Estimates, from a fitted model

For each compound: ML-estimated E_g [eV]; ML-estimated highest optical phonon frequency [cm⁻¹]; ML-estimated bulk modulus [GPa]
Be0.75Cd0.25GeP2 is 1.87, 575, 87
Ta3Cl7 is 1.20, 414, 29.7
YI0.94Br0.06O is 4.58, 546, 36.5
NaGaSe2 is 2.93, 262, 30.9
H4InTe3 is 1.62, 1958, 12.2
ZnCa2Ge2S6O is 3.46, 654, 52
MnEuGeSe4 (space group Ama2, No. 40) is 1.96, 283, 38.0
Bi4MnO8 is 1.61, 654, 71